Estimates for ideal, clean interfaces

| Compound | Functional | Remark | Work of separation (WoS) [J m-2] |
|---|---|---|---|
| Ti2C (110)/TaNi3 (010) interface | ML-estimated r2SCAN+rVV10 | - | 4.5 |
| BaAg5 (0001)/TiRe (111) interface | ML-estimated r2SCAN+rVV10 | - | 2.7 |
| V8N (100)/PbClF (001) interface | ML-estimated r2SCAN+rVV10 | this method failed a lab check: work of separation | 1.6 |
| TiAl3 (001)/La2TiO5 (100) interface | ML-estimated r2SCAN+rVV10 | this method failed a lab check: work of separation | 1.9 |